Calculated results with some random noise added

approximate HSE06 gives a single Y atom replacing Hf next to a single Y atom replacing Hf in HfO2 (Pca21) (remark: the host may rearrange around Y_Hf–Y_Hf(+2); the host may rearrange around Y_Hf(+1)) a binding energy of the pair in charge state +2 of 0.44 eV. approximate HSE06 predicts that a complex of C at an O site and Ti substituting for Hf in HfZrO4 (Pc) (an ordered alloy) (remark: some electrons of C_O–Ti_Hf(-3) may be the host's own) has a ε(-2/-3) − E_V of 4.4 eV. approximate HSE06 gives the 1NN complex of the V_Si defect with the B_Si substitutional defect in Si-I a pair binding energy at total charge +1 of 1.01 eV. approximate HSE06 gives a single N atom replacing C in the first coordination shell of a vacancy left by a missing Si atom in 3C-SiC (remark: v_Si can rearrange into a lower defect) a fixed-charge binding energy (q = +1) of 0.06 eV. approximate HSE06 gives the nearest-neighbour configuration of a single As atom replacing N and interstitial Be in hexagonal GaN a binding energy with the Fermi level at the valence band's top of -0.56 eV. approximate HSE06 predicts that a vacancy left by a missing O atom paired with C at a site normally held by O at nearest-neighbour distance in α-Al2O3 (remark: the host may rearrange around C_O–v_O(+8); C_O–v_O(+8) may not be converged; C_O(+6) may not be converged) has a binding energy when E_F lies at the valence band's top of -3.4 eV. approximate HSE06 predicts that a complex of an extra N atom between lattice sites and Hf substituting for Al at nearest-neighbour separation in wurtzite AlN has a transition level above valence band (+1/0) of 1.76 eV. approximate HSE06 gives a nearest-neighbor pair of a hydrogen atom at an interstitial site and hafnium at a silicon site in α-quartz SiO2 a complex binding energy for total charge -1 of 0.67 eV.